These notes report only estimates from a machine-learned model of what the named methods would give, not calculations or measurements. Some random noise has been added.

According to surrogate r²SCAN, the dopant segregation energy (best interface site relative to the semiconductor interior, negative if the interface is preferred) for the Mn interstitial at the Si(111) face beneath a layer of Er5Si3 (remark: an idealized interface) equals -1.66 eV.
With the surrogate HSE functional, the pairing energy (energy cost of separating the pair) for neutral pair from neutral constituents for a defect pair of a Hf interstitial and Al-site Be in rhombohedral perovskite lanthanum aluminium oxide works out to 8.1 eV.
The surrogate HSE value of the trapping energy (energy released when the neutral cluster binds one more neutral interstitial) for interstitial Li trapped by a monovacancy with four Zn substituted in its first shell in α-germanium is about 1.5 eV.
The surrogate HSE result for the binding energy (energy released on pairing) for neutral defects of a S-for-O substitution complexed with an As-for-Sn substitution (SO–AsSn) in α-tin(II) oxide is 0.9 eV.
With surrogate HSE, the binding energy (positive if they attract) (between neutral defects) for the Hf$_{\mathrm{i}}$-As$_{\mathrm{B}}$ complex in hexagonal BN is 2.53 eV.
What does surrogate HSE give for the binding energy (positive if they attract) (between neutral defects) of Te on Sb's site next to interstitial Mn in zinc-blende GaSb (F-43m)? 0.6 eV.
Using surrogate HSE, we find that the complex binding energy (neutral defects, energy cost of separating the pair) for the antimony–bromine complex (Sb(F)–Br(F)) in cubic CaF2 is about 0.1 eV.
Entry for Cr on Cd's site next to interstitial O in zinc-blende CdTe (F-43m): surrogate HSE binding energy for neutral pair from neutral constituents (positive means attraction) = about 3.1 eV.
The surrogate r²SCAN number for the segregation energy (best interface site versus semiconductor bulk, negative values favour pile-up) of substitutional S at the junction of Mo3Si (A15) and Ge(001) (remark: an idealized interface) is about -2.79 eV.
The table lists the surrogate r²SCAN relaxed work of separation (impurity left on the energetically preferred surface) for the interface between Ir(001) and Ta3N5(011) containing Cl impurities at 2.7e14 cm⁻² (remark: not checked against measurements) as about 0.7 J m⁻².
According to surrogate HSE, the E$_b$ (neutral pair from neutral constituents, positive = bound) for the iron–vacancy complex (Fe$_{i}$–V$_{O}$) in o-HfO$_2$ (Pca2$_1$, no. 29) equals about 1.4 eV.
The short answer is that the surrogate HSE binding energy (positive if they attract) (between neutral defects) for Sr on In's site next to interstitial F in InGaZnO4 (P2/m, an ordered alloy) is 0.4 eV.
The binding energy (positive if they attract) (between neutral defects) that surrogate HSE assigns to Au on Ge's site next to Cd on Si's site in zinc-blende SiGe (F-43m, an ordered alloy) is 1.2 eV.
In this work, the best-site segregation energy for S on a host lattice site at the Yb/Si(001) interface (remark: an idealized interface) at the surrogate r²SCAN level is -3.2 eV.
